A fitted model's guesses for materials that may not exist (not first-principles results).

With ML-r2SCAN, we obtain for Cs4F12In2KNa in R-3m a hole effective mass in the ab plane of 16.3 m₀.
With ML-r2SCAN, we obtain for lithium zinc niobate (LiZnNbO4) in R3 a hole effective mass in the ab plane of 6.1 m₀.
Calculations on AgAsGa2H9K3 in R-3m with ML-r2SCAN yield a hole effective mass in the ab plane of 1.47 m₀.
Calculations on potassium nickel(IV) periodate (KNiIO6) in P312 with ML-r2SCAN yield a hole effective mass in the ab plane of 8.0 m₀.
Calculations on H2K4S in I-42d with ML-r2SCAN+rVV10 yield a hole effective mass in the ab plane of 11.5 m₀.
With ML-r2SCAN+rVV10, we obtain for Cl3GeRe in R3m a hole effective mass in the ab plane of 4.4 m₀.
With ML-r2SCAN, we obtain for Ba3CaZr2O8 in P-3m1 a hole effective mass in the ab plane of 5.2 m₀.
Calculations on CaF6NaSc in P4_2nm with ML-r2SCAN yield a hole effective mass in the ab plane of 8.1 m₀.
With ML-r2SCAN+U, we obtain for CrFeMo2O8 in R3 a hole effective mass in the ab plane of 8.4 m₀.
Calculations on Ba2PtI2 in R-3m with ML-r2SCAN+rVV10 yield a hole effective mass in the ab plane of 1.91 m₀.
With ML-r2SCAN, we obtain for Be2GeS4 in I-42m a hole effective mass in the ab plane of 0.78 m₀.
Calculations on Cs3Pb2F7 in I4/mmm with ML-r2SCAN yield a hole effective mass in the ab plane of 0.34 m₀.
Calculations on Ca3Ga2O18Tc3Tm in P312 with ML-r2SCAN yield a hole effective mass in the ab plane of 10.2 m₀.
Calculations on Mg2ZnCl6 in P42/mnm with ML-r2SCAN yield a hole effective mass in the ab plane of 2.00 m₀.
Calculations on KNa2InCl6 in R3 with ML-r2SCAN+rVV10 yield a hole effective mass in the ab plane of 18.8 m₀.
With ML-r2SCAN+rVV10, we obtain for KScIn2Cl6 in R-3 a hole effective mass in the ab plane of 2.77 m₀.